Crystal & Symmetry & Theory & B_0 [GPa] \\
\hline
NiSi2O5 & P2/c & ML-r2SCAN+U & 67 \\
Ba2AgGa3Ge4 & P-4m2 & ML-DFT-r2SCAN & 58 \\
Tl2SiSe4 & C2/m & ML-r2SCAN+rVV10 & 22.2 \\
AgRh2Te4 & Fd-3m & ML-r2SCAN+rVV10 & 84 \\